Crystal	Method	Specific interfacial energy [J m⁻²]
TiTe/AlGaN$_{2}$(000$\bar{1}$) interface	ML-r2SCAN	-0.73
Rh/AlP(110) interface	ML-r2SCAN	-0.82
Ca5Ge3 on Si(111)	ML-r2SCAN	0.32
Nb/β-Ga$_{2}$O$_{3}$(010) interface	ML-r2SCAN	-0.50
ZrPd$_{3}$/CdTe(110) interface	ML-r2SCAN	0.96
Pt$_{2}$Si/Ge(110) interface	ML-r2SCAN	0.59
Sb/AlGaN$_{2}$(10$\bar{1}$0) interface	ML-r2SCAN	1.69
Zr$_{3}$Co/Ge(111) interface	ML-r2SCAN	-0.84
MgEr/Ge(111) interface	ML-r2SCAN	-1.59
Ni$_{2}$P/InAlP$_{2}$(001) interface	ML-r2SCAN	0.87
YSe/β-Ga$_{2}$O$_{3}$(010) interface	ML-r2SCAN	-1.78
CoSn$_{2}$/Ge(110) interface	ML-r2SCAN	0.66
WSi$_{2}$/BP(001) interface	ML-r2SCAN	2.04
LaIr$_{5}$/Ga$_{2}$AsSb(001) interface	ML-r2SCAN	-0.58
ZrIr$_{3}$/6H-SiC(0001) interface	ML-r2SCAN	1.27
YNi/InGaP$_{2}$(110) interface	ML-r2SCAN	-1.75
Pt3Sn on Ge(111)	ML-r2SCAN	-0.30
Sc$_{5}$Si$_{3}$/Si(100) interface, with Be segregation	ML-r2SCAN	0.77
ScRh$_{3}$/BAs(001) interface	ML-r2SCAN	0.27
Ni$_{2}$P/Si(110) interface, with Ga segregation	ML-r2SCAN	0.54
WRh$_{3}$/Si(111) interface	ML-r2SCAN	-1.08
ScCu$_{2}$Ga/AlSb(110) interface	ML-r2SCAN	0.27
HfH$_{2}$/SiGe(100) interface	ML-r2SCAN	0.99
ScSi/InAs(110) interface	ML-r2SCAN	-0.19
TaPd$_{3}$/GaP(100) interface	ML-r2SCAN	0.72
Hf$_{2}$Si/BeTe(110) interface	ML-r2SCAN	1.02
HfGa$_{2}$/F-terminated diamond(110) interface	ML-r2SCAN	-3.48
NbO/ZnS(110) interface	ML-r2SCAN	-0.73
ZrGa/BP(110) interface	ML-r2SCAN	0.80
ScNi2 on diamond(001)	ML-r2SCAN	3.31
Y$_{2}$Au/ZnSe(110) interface	ML-r2SCAN	-1.83
TiOs on InP(110)	ML-r2SCAN	0.87